At the ML-r2SCAN+rVV10 level, ordered Cs$_{1.5}$Rb$_{0.5}$CuP in Pm shows a hole effective mass m$_p$* of 1.8 m_0.
At the ML-r²SCAN level, Nd$_2$Yb$_6$Na$_2$Si$_{13}$ in Cmcm shows a room-temperature resistivity of 70 uOhm cm.